Compound  Theory  Remark  CBO (insulator minus the semiconductor) [eV]
a-Hf₀.₇Zr₀.₃O₂/4H-SiC interface  ML-r2SCAN with hybrid band edges  a learned potential made the glass; this method failed a lab check  0.70